Predictions of a model fitted to DFT for materials that may not exist.

formula  symmetry  case  functional  remark  result
amorphous Nb81Ti19 oxide  -  -  ML-r2SCAN with HSE06's shift  a learned potential made the glass; this method failed a lab check  estimated Tauc gap 4.12 eV
Na3SrV3O11  Cc  -  ML-r2SCANh  -  estimated VBM–CBM gap 4.06 eV
Cs4PtNp3S8  P21/m  -  ML-hybrid DFT (HSE06)  -  estimated VBM–CBM gap 0.11 eV
BaCa$_{11}$C$_{24}$(100) surface  #114  -  ML-DFT (r2SCAN)  -  VBM depth below vacuum 3.40 eV
Be$_2$Sn$_2$AsP$_3$(10$\bar{2}$) surface  #5  from the bulk band edges  ML-hybrid DFT (HSE06)  -  VBM depth below vacuum 5.44 eV
MnAlHfO$_7$  #147  -  ML-r2SCAN+U+rVV10  -  shear modulus 39.3 GPa
InGaAs$_2$ with an a-Be$_{0.8}$Zr$_{0.2}$O$_{1.2}$ overlayer  -  -  ML-r2SCAN with hybrid band edges  a learned potential made the glass; this method failed a lab check  electron injection barrier 3.34 eV
Ac$_6$N$_2$Se$_3$(0001) surface  #167  -  ML-DFT (r2SCAN)  -  surface energy per unit area 0.69 J/m^2
melt-quenched amorphous Ge$_{42}$S$_{33}$Zn$_{25}$  -  -  ML-r2SCAN+rVV10  a learned potential made the glass  elastic modulus (E) 64 GPa
FeSb$_4$Rh$_3$O$_{16}$  #47  -  ML-r2SCAN+U  without LO-TO splitting  highest phonon wavenumber at q = 0 (without LO–TO splitting) 787 cm-1
LiSc$_2$Cl$_6$(01$\bar{1}$2) surface  #146  -  ML-r2SCAN+rVV10  -  surface energy per unit area 0.27 J/m^2
melt-quenched amorphous Se$_{41}$Te$_{27}$Ge$_{26}$Ga$_6$  -  -  ML-r2SCAN+rVV10  a learned potential made the glass  formation energy E$_f$ -0.14 eV atom⁻¹
YbPtH$_3$  #221  -  ML-DFT (r2SCAN)  -  resistivity ρ at 300 K 9.2 uOhm cm
melt-quenched amorphous Si$_{0.6}$B$_{0.32}$Hf$_{0.08}$O$_{1.12}$N$_{0.48}$  -  -  ML-r2SCAN+rVV10  a learned potential made the glass  ρ 2.91 g/cm^3
PdCo2Sb  P-1  -  ML-r2SCAN+rVV10  -  bulk modulus B 144 GPa
Mg5Po4Se  P3m1  -  ML-r2SCAN+rVV10  -  bulk modulus B 36.1 GPa